Estimates, from a fitted model

compound | ML-estimated band gap [electronvolts]
LiBi3Te3Cl4: 1.05
Rb0.99K0.01TmO2 [R-3m]: 5.66
KAlPFO4: 8.13
AgYGeS4: 2.61
KNdS1.99Se0.01O8: 7.08
BaNiSeF: 1.38
YAgSnS4: 1.65
(NH4)2CoCl4: 3.63
RbZn2CoCl2Se3 [R32]: 2.29
NaLa0.6Lu0.4O2: 5.35
K2Ge(SbS3)2: 2.02
Cd0.36Hg0.64Te: 0.28
Ba2PSbSe5: 1.71
RbCu2BO3F2: 2.95
Rb2GeAs2Se6: 1.65
Ba0.9Mg0.1S: 3.56